Surrogate-model predictions

film of Pnma YCuS$_2$(100) on P6$_3$cm gadolinium indate (10$\bar{1}$0) by estimated r2SCAN+rVV10 => work of separation 1.27 J/m²
P63/mmc Cr2AlC(10-10) on P6/mmm HfB2(0001) by estimated r2SCAN+rVV10 => work of separation 3.39 J/m²
film of R$\bar{3}$m molybdenum diboride (10$\bar{1}$4) on P6$_3$/mmc Ti$_2$GaC(0001) by estimated r2SCAN+rVV10 => work of separation 4.93 J/m²
film of Fm$\bar{3}$m cobalt disilicide (110) on Fm$\bar{3}$m yttrium dihydride (111) by estimated r2SCAN+rVV10 => work of separation 2.31 J/m²
titanium aluminide (101) deposited on lithium chloride (001) by estimated r2SCAN+rVV10 (remark: this method failed a lab check: a work of adhesion's change between two substrates) => work of separation 0.37 J/m²
film of Pm$\bar{3}$m Ca$_3$BiN(110) on Fm$\bar{3}$m rubidium hexachlorotellurate (110) by estimated r2SCAN+rVV10 => work of separation 1.18 J/m²
film of I4$_1$/a SrZnF$_4$(112) on P6$_3$mc cadmium selenide (11$\bar{2}$0) by estimated r2SCAN+rVV10 => work of separation 0.68 J/m²
R-3m Ba3V2O8(0001) on R-3c InF3(0001) by estimated r2SCAN+rVV10 => work of separation 0.52 J/m²
film of Fm$\bar{3}$m nickel(110) on Pm$\bar{3}$m TiRe(110) by estimated r2SCAN+rVV10 => work of separation 5.36 J/m²
niobium(110) deposited on rutile-structured silica(100) by estimated r2SCAN+rVV10 (remark: this method failed a lab check: a work of adhesion's change between two substrates) => work of separation 1.26 J/m²
film of P2$_1$3 ruthenium monosilicide (100) on Pn$\bar{3}$m SiC$_2$N$_4$(100) by estimated r2SCAN+rVV10 => work of separation 1.76 J/m²
film of Fd$\bar{3}$m cobalt aluminate (100) on I$\bar{4}$2m copper cadmium tin sulfide (001) by estimated r2SCAN+rVV10 => work of separation 1.02 J/m²
I4/mmm K2HgO2(001) on P42/mnm GeO2(100) by estimated r2SCAN+rVV10 => work of separation 0.33 J/m²
film of Fm$\bar{3}$m platinum(110) on Fd$\bar{3}$m silver molybdate (110) by estimated r2SCAN+rVV10 (remark: this method failed a lab check: work of separation) => work of separation 1.86 J/m²
film of Fd$\bar{3}$m zinc rhodium oxide (100) on I4/m barium calcium tungstate (110) by estimated r2SCAN+rVV10 => work of separation 2.27 J/m²
film of Pnma iron carbide (110) on P6$_3$/mmc Ti$_2$AlC(0001) by estimated r2SCAN+rVV10 => work of separation 4.36 J/m²